formula  space group  theory  estimated energy band gap [eV]
Pu₃NbIn₃NiO₁₅  C2/m  ML-DFT (r2SCAN)  0.5
Ca9Ge4O  I4/m  ML-r2SCAN+rVV10  0.5
Cs₂Tl₄AgBr₅  C2/m  ML-r2SCAN+rVV10  2.0
HgC₁₂F₂₃  P1̄  ML-DFT (r2SCAN)  3.8
TaNbNi  Fmmm  ML-DFT (r2SCAN)  0.0
PtSi₂₃N₃₂  I2₁3  ML-r2SCANh  2.7
Na3Ag3Se2S2  P-1  ML-DFT (r2SCAN)  0.1
Be₂SiAg₄GeS₈  Pc  ML-r2SCAN+rVV10  2.2